These notes report only estimates from a machine-learned model of what the named methods would give, not calculations or measurements. Some random noise has been added.

Next is the dopant-decorated vacancy PSb3V in diamond-cubic Ge (Fd-3m) (remark: all defects neutral), where ML-predicted DFT-HSE06 puts the total binding energy at 6.2 eV.
ML-predicted DFT-HSE06 | the Ta$_{\mathrm{Si}}$–V$_{\mathrm{Ge}}$ pair in zinc-blende SiGe (an ordered alloy) | association energy (neutral defects, > 0 is attractive) | 3.0 eV
Density functional theory with ML-predicted DFT-r2SCAN puts the work of separation (relaxed separated slabs minus the joined interface, per unit area, with the impurity on its preferred side) for a film of In (101) on SiC (11-20) (4H structure) with chlorine at a coverage of 3/4 ML at the interface (remark: not checked against measurements) at 1.31 J m⁻².
In this work, the relaxed work of adhesion for Ir (111) on Sr-terminated SrHfO3 (010) (orthorhombic perovskite type) with titanium at a coverage of 3/4 ML between them (remark: this method failed a lab check: a work of adhesion's change between two substrates) at the ML-predicted r2SCAN+rVV10 level is about 1.64 J m⁻².
